Estimates from a network trained on simulations for real and hypothetical materials

ML-r2SCAN+rVV10 with HSE06 band edges gives CaTe(100) (Fm-3m) contacted by WN(10-12) (P-6m2) (remark: this method failed a lab check) a Schottky barrier to the conduction band of 0.52 eV. ML-r2SCAN+rVV10 with HSE06 band edges predicts that the Ca3SiO(001) (Pnma)/RbSmO2(10-14) (R-3m) interface (remark: 4f levels left out) has a VBM of Ca3SiO relative to RbSmO2 of 4.28 eV. ML-DFT (r2SCAN) predicts that SiO2/HfO2 (amorphous, oxide dipole layer with Ti/Ra = 75/25) (remark: a learned potential made the glass; this method failed a lab check; the HfO2 is largely crystalline) has a threshold voltage shift ΔV_th of -0.479 V. ML-r2SCAN+rVV10 gives a neutral N vacancy in Lu5WN4 [P2/m] (N-rich) an E_form of 4.15 eV. ML-r2SCAN+rVV10 predicts that C2H6P2S6 [No. 14] has a CBM effective mass of 1.60 m0. ML-DFT (r2SCAN) gives NbCuGa2 [No. 123] a modulus of rigidity of 86 GPa. ML-DFT (r2SCAN) gives the (130) surface of Ba10As2Te7 [Cmc21] an ionization energy of 3.55 eV. ML-hybrid DFT (HSE06) predicts that Ir replacing Sc in Sc3AlAs4 [No. 215] (remark: further charges may be stable) has a transition level ε(0/1−) measured from the VBM of 1.16 eV. ML-r2SCAN+rVV10 with HSE06 band edges gives ScPdSb(110) (F-43m) contacted by TaN(100) (Fm-3m) (remark: this method failed a lab check) a Schottky barrier to the conduction band of 0.56 eV. ML-DFT (r2SCAN) gives Ba(BrO3)2 [No. 15] a total (electronic + ionic) dielectric constant of 7.5. ML-r2SCAN+rVV10 gives ScZrS2 [No. 194] an estimated electronic band gap of 0.00 eV. ML-r2SCAN+rVV10 with HSE06 band edges gives Mn replacing Zn in CaZn2Sb2 [No. 164] (growth conditions most conducive to defect formation) (remark: further charges may be stable) a ΔH_f (E_F = E_VBM + E_g/2) of 0.02 eV. ML-DFT (r2SCAN) predicts that Si30.8Sc7.7O38.1N23.4 glass (remark: a learned potential made the glass) has an energy of formation of -2.27 eV atom⁻¹. ML-DFT (r2SCAN) gives Hf5MgBi3 [No. 193] a ΔH_f of -0.19 eV atom⁻¹. an ML model of the study of adsorption in HSE06+D4 (starting from r2SCAN's structures) predicts that Hf2W2C3(001) [No. 12] has an energy change on hydrogen adsorption using the HSE06 hybrid functional with Grimme's D4 dispersion of -1.35 eV. ML-DFT (r2SCAN) predicts that Nb2InB2 [No. 65] has a plasma energy ħω_p of 4.36 eV. ML-DFT (r2SCAN) predicts that amorphous SiO2/HfO2 with an oxide layer of P, at 10.9×10¹⁴ cations/cm² (remark: a learned potential made the glass; this method failed a lab check; the HfO2 is largely crystalline) has a threshold voltage shift ΔV_th of -0.478 V. ML-r2SCAN, quasi-harmonic to first order gives Au2Sn [Pnma] a mean linear thermal expansion coefficient at 300 K from r2SCAN of 21.2 ppm/°C. ML-r2SCAN+rVV10 predicts that bilayer TaSe3 (remark: this method failed a lab check) has an interfacial work of separation of 0.381 J/m². ML-r2SCAN+rVV10 gives Te-Se-P glass (13 at.% Se and 9 at.% P, balance Te) (remark: a learned potential made the glass) a material density of 5.39 g/cm^3. ML-HSE06 + SOC predicts that an InAs/In0.0625Al0.9375P0.125Sb0.875 heterostructure, pseudomorphic on AlAs0.0625Sb0.9375(110) (remark: this method failed a lab check) has a CBM of In0.0625Al0.9375P0.125Sb0.875 relative to InAs of 1.42 eV. ML-r2SCAN+rVV10 gives Tl(0001) bonded to SiC(11−20) (4H type) (remark: this method failed a lab check) an ideal work of separation (W_sep) of 1.23 J/m². ML-r2SCAN+rVV10 with HSE06 band edges gives monolayer HfS2 contacted by Ag(110) (remark: this method failed a lab check) a Schottky barrier to the conduction band of 0.23 eV. ML-r2SCAN with HSE06 band edges predicts that the La3In/AlN(0001) contact (remark: this method failed a lab check) has a Schottky barrier to the conduction band of 2.36 eV.